# A fitted model's guesses for known or invented materials (not first-principles results)

When CaPd(SO2)4·H2O [P21/c] is calculated with ML-r²SCAN, the m_h* is 7 m₀.

We ran ML-HSE06 with spin–orbit coupling on a GaP1−xSbx (x = 0.625)/GaAs heterostructure grown on In0.125Al0.875As(001) (remark: this method failed a lab check) and found that its valence band offset E_v(first layer) − E_v(second layer) is 0.5 eV.

We ran ML-r²SCAN on a CuZn gate electrode on a-ZrO2 (remark: a learned potential made the glass; this method failed a lab check) and found that its EWF is 4.0 eV.

When BiZnO2F [P21/m] is calculated with ML-GW (G₀W₀@HSE06), the predicted energy gap is 5.1 eV.

When Pr2TeSO [C2/m] is calculated with ML-r²SCAN and HSE06, the static dielectric constant ε_0 is 16.

When Ga2AsSb(001) covered by ZrGa2 is calculated with ML-r²SCAN with HSE06 band edges (remark: this method failed a lab check), the Schottky barrier height for electrons is 0.1 eV.

When amorphous Zr60Ba21Si19 oxide is calculated with ML-r²SCAN with HSE06's shift (remark: a learned potential made the glass; this method failed a lab check), the predicted Tauc gap is 5.4 eV.

When a-Ge34Si8Se58 (at.%) is calculated with ML-r²SCAN+D3 (remark: a learned potential made the glass), the ΔE_f is -0.2 eV per atom.